# Learned estimates of DFT results for known or invented materials (not simulated directly)

Formula & Symmetry & Case & Functional & Remark & Result \\
\hline
a-As–Te–Se (7 at.% As, 47 at.% Te and 46 at.% Se) & - & - & ML-r2SCAN+rVV10 & a learned potential made the glass & modulus of elasticity 16.5 GPa \\
Y$_2$Th$_4$MgSe$_{12}$ & #12 & - & ML-r2SCAN meta-GGA & - & modulus of rigidity (G) 16.9 GPa \\
cubic ScSe(100) contact to orthorhombic BiF$_3$(010) & - & - & ML-r2SCAN+rVV10 with HSE06 band edges & this method failed a lab check & φ$_{Bn}$ 0.88 eV \\
Ag$_2$GeS$_3$ & #15 & (13$\bar{3}$) slab & ML-r2SCAN meta-GGA & - & E$_{vac}$ − E$_{VBM}$ 5.77 eV \\
AsO$_2$ & #136 & (100) slab & ML-r2SCAN meta-GGA & - & DFT-r2SCAN adsorption energy of atomic fluorine 1.13 eV \\
fcc Pd(111)/tetragonal Y$_2$BiO$_2$(101) junction & - & - & ML-r2SCAN+rVV10 & this method failed a lab check & separation work 2.10 J/m^2 \\
a-Si–As–Se (13 at.% Si, 17 at.% As and 70 at.% Se) & - & - & an ML model of a learned potential & - & density (d) 3.73 g/cm³ \\
Ca$_{10}$BeZnO$_{12}$ & #1 & - & ML-r2SCAN+U & without LO-TO splitting & ω$_{max}$(Γ) 655 cm^-1 \\
Na$_4$Au$_2$O & #129 & (101) slab & ML-r2SCAN meta-GGA & - & electron work function 2.50 eV \\
amorphous Zr$_{0.7}$Y$_{0.3}$O$_{1.85}$–Si$_3$Ge interface & - & - & ML-r2SCAN with hybrid band edges & a learned potential made the glass; this method failed a lab check & conduction-band offset (Zr$_{0.7}$Y$_{0.3}$O$_{1.85}$ minus Si$_3$Ge) 1.57 eV \\
cubic PbSe(110)/hexagonal Li$_3$As(0001) junction & - & - & ML-r2SCAN+rVV10 & this method failed a lab check & separation work 0.76 J/m^2 \\
La$_{10}$Ga$_3$Sb$_3$ & #189 & (10$\bar{1}$0) slab & ML-r2SCAN meta-GGA & - & specific surface energy 0.83 J/m^2 \\
β-(Al$_x$Ga$_{1-x}$)$_2$O$_3$ (x = 0.25)/β-Al$_{0.75}$In$_{0.5}$Ga$_{0.75}$O$_3$ heterojunction grown on β-Al$_{1.5}$In$_{0.25}$Ga$_{0.25}$O$_3$(010) & - & - & an ML model of a dielectric-dependent hybrid + spin-orbit coupling & this method failed a lab check & conduction-band offset (β-Al$_{0.75}$In$_{0.5}$Ga$_{0.75}$O$_3$ minus β-Al$_{0.5}$Ga$_{1.5}$O$_3$) -0.61 eV \\
K3SmMg2H4F6 & P4/mmm & - & ML-r2SCAN meta-GGA & - & total (electronic + ionic) dielectric constant 8.8 \\
Rh(111)/Sr-ended SrSnO$_3$(010) stack & - & - & ML-r2SCAN+rVV10 with HSE06 band edges & - & φ$_{Bn}$ 0.72 eV \\
fcc Mg & - & Mg vacancy ($\mathrm{Va_{Mg}}$) diffusion, path: the easiest & ML-r2SCAN on a learned potential's paths & - & E$_{mig}$ 0.42 eV \\
a-AlSiTiO$_x$ (Al:Si:Ti = 68:24:8) & - & - & ML-r2SCAN meta-GGA & a learned potential made the glass & formation energy E$_f$ -3.07 eV atom⁻¹ \\
Al0.6875Ga0.3125As/In0.125Ga0.875P0.8125Sb0.1875 on GaAs0.1875P0.8125(001) & - & - & ML-HSE06 + spin-orbit coupling & this method failed a lab check & conduction-band offset (In$_{0.125}$Ga$_{0.875}$P$_{0.8125}$Sb$_{0.1875}$ minus Al$_{0.6875}$Ga$_{0.3125}$As) 0.19 eV \\
C$_6$H$_{13}$NO$_3$ & #2 & - & ML-r2SCAN+rVV10 & - & electron effective mass m* 4.3 m0 \\
In$_2$Ga$_3$P$_3$S$_3$ & #25 & - & ML-r2SCAN meta-GGA & without LO-TO splitting & ω$_{max}$(Γ) 402 cm^-1 \\
La$_4$TeO$_5$ & #136 & (110) slab & ML-r2SCAN meta-GGA & - & E$_{vac}$ − E$_{VBM}$ 3.72 eV \\
Y$_2$PdSe$_3$ & #62 & - & ML-r2SCAN+rVV10 & - & ΔE$_f$ -1.74 eV atom⁻¹ \\
Ca$_8$BeAs$_6$ & #21 & - & ML-HSE06 hybrid DFT & - & predicted band gap E$_g$ 1.51 eV \\
NbSBr & F-43m & - & ML-r2SCAN meta-GGA & - & bulk modulus B$_0$ 48.8 GPa \\